Estimated by a model fitted to DFT

Formula  Case  Method  Result
4H-SiC  Si vacancy paired with an interstitial Cu atom at nearest-neighbour distance  ML-HSE06  binding energy for all-neutral constituents 4.42 eV
monoclinic HfO2  substitutional Ni on the Hf site and Mg occupying one Hf site on neighbouring sites  estimated HSE06  binding energy (positive if they attract) (Mg_Hf(-2) + Ni_Hf(-1) → Mg_Hf–Ni_Hf(-3)) -0.06 eV
α-quartz SiO2  B substituting for Si and As at a site normally held by Si side by side  ML-estimated HSE06  fixed-charge binding energy (q = 0) 1.44 eV